Surrogate-model predictions

sapphire (Al2O3), one Ca atom in place of a host Al atom with Fe at a site normally held by Al as its nearest neighbour; surrogate HSE06 (remark: shallow levels aren't counted); energy of the +1/0 transition above the valence band top: 0.97 eV